# Surrogate-model predictions

MnSn<sub>2</sub>O<sub>4</sub> in P4<sub>2</sub>/mbc, #135, S<sub>O</sub> defect, growth conditions giving the lowest defect formation energy by ML-r2SCAN with HSE06 band edges (remark: further charges may be stable) => formation energy with Fermi level in mid gap 1.20 eV